Surrogate-model predictions

formula & system & theory & binding energy (positive if they attract) (As_Hf(+1) + v_Hf(-4) → As_Hf–v_Hf(-3)) [eV] \\
\hline
monoclinic HfO2 & complex of an As_Hf substitution and a vacant Hf site & surrogate HSE06 & 1.79 \\